* monoclinic MgMnSnH6 (P21, no. 4): ML-r²SCAN+U and HSE06 optical dielectric constant 6.20
* triclinic CuCd2(PO4)2 (P-1, no. 2): ML-HSE06, on the structure from r²SCANh electronic contribution to the relative permittivity at the HSE06 level 2.98
* monoclinic LaCoN3 (P21/c, no. 14): ML-hybrid DFT (HSE06) optical dielectric constant 8.5
* cubic Dy2ZnSe4 (Fd-3m, no. 227): ML-r²SCAN and r²SCAN+rVV10 optical dielectric constant 6.86
* monoclinic La2CoBiO6 (P21/c, no. 14): ML-r²SCAN+U and HSE06 optical dielectric constant 5.67
* trigonal Gd2In4S9 (P-3c1, no. 165): ML-hybrid DFT (HSE06) optical dielectric constant 6.94
* Ga3BC3 (P63/mmc): ML-DFT (r2SCAN) optical dielectric constant 6.70
* NZP-type CdZr4(PO4)6: ML-DFT (r2SCAN) optical dielectric constant 2.95